Surrogate-model predictions

Task: estimate the estimated r2SCAN+rVV10 result for P63/mmc Ru(10-11) on Pm-3m NdCd(110).
Answer: work of separation 3.7 J/m²

Task: estimate the estimated r2SCAN+rVV10 result for cubic ScPt (110) grown on tetragonal Hf2Ge (211).
Answer: work of separation 2.93 J/m²